Predictions of a model fitted to DFT (not calculations)

crystal & space group & theory & valence spin splitting coefficient α [eV Å] \\
\hline
monoclinic CeBaCl$_6$ & C2/m & ML-r2SCAN+SOC & 0.000 \\
triclinic C$_7$H$_5$BrN$_2$O & P$\bar{1}$ & ML-r2SCAN+SOC & 0.000 \\
Ca3UO6 & P21/c & ML-r2SCAN+SOC & 0.000 \\
monoclinic Hf$_2$TeO$_6$ & P2$_1$ & ML-r2SCAN+SOC & 0.110 \\
cubic Y$_7$InLa$_8$O$_{24}$ & Pm$\bar{3}$m & ML-r2SCAN+SOC & 0.000 \\
monoclinic Dy$_2$SiO$_5$ & C2/c & ML-r2SCAN+SOC & 0.000 \\
orthorhombic Ti$_2$Sc$_6$Na$_3$Rb$_3$Se$_{16}$ & Pmn2$_1$ & ML-r2SCAN+SOC & 0.081 \\
monoclinic C$_{14}$O$_{12}$Br$_3$N$_5$Os & C2/c & ML-r2SCAN+SOC & 0.000 \\